Predictions of a model fitted to DFT for materials that may not exist (not calculations)

## vanadium pentoxide (space group P4₂/mbc)
ML-HSE06 hybrid DFT results
predicted band gap: 2.7 eV

## Na₂PoW₂O₉ (space group P2₁2₁2₁)
ML-DD-r2SCANH with spin-orbit coupling results
predicted band gap: 5.0 eV

## Th₂F₂SeS₂ (space group R3̄m)
ML-HSE06 hybrid DFT results
predicted band gap: 3.0 eV

## Sr₄Cd₂As₂S₃ (space group P3̄m1)
ML-G0W0 with spin-orbit coupling results
predicted band gap: 1.8 eV

## dysprosium cadmium sulfide Dy₂CdS₄ (space group C2/c)
ML-HSE06 hybrid DFT results
remark: 4f levels left out
predicted band gap: 2.9 eV

## Sc₄SBr₆ (space group Pbam)
ML-HSE06 hybrid DFT results
predicted band gap: 0.0 eV

## cesium rubidium indium telluride Cs₂RbIn₃Te₆ (space group C2/c)
ML-GW (G₀W₀@r2SCAN) results
predicted band gap: 2.7 eV

## calcium titanium selenide Ca₂TiSe₄ (space group P2₁)
ML-HSE06 hybrid DFT results
predicted band gap: 2.1 eV

## CaBe₂B₂WO₉ (space group C2/c)
ML-DD-r2SCANH with spin-orbit coupling results
predicted band gap: 6.0 eV

## Cu₂InFe₂GaTe₂O₁₂ (space group I4₁/acd)
ML-HSE06 hybrid DFT results
predicted band gap: 2.4 eV

## Ba2Sr4Y3Ga3O15 (space group P21/c)
ML-HSE06 hybrid DFT results
predicted band gap: 5.5 eV

## Sr₄Ca₁₂Hf₃Ge₉O₄₀ (space group Pbca)
ML-G0W0 with spin-orbit coupling results
predicted band gap: 6.2 eV

## scandium indium selenide ScIn₃Se₆ (space group P2₁/m)
an ML model of an optimally tuned hybrid with spin-orbit coupling results
predicted band gap: 1.2 eV

## La(SeO4)2Cl (space group C2/m)
ML-HSE06 hybrid DFT results
predicted band gap: 5.0 eV

## TiW2O7 (space group Pbam)
ML-HSE06 hybrid DFT results
predicted band gap: 0.0 eV

## intermetallic SrIr₃SnAl₂ (space group P4/nmm)
ML-HSE06 hybrid DFT results
predicted band gap: 0.0 eV